Surrogate-model predictions

With surrogate HSE06, we obtain for a Hf atom at an interstitial site next to a Ni_i interstitial in monoclinic HfO2 a binding energy when E_F lies at mid-gap of 0 eV.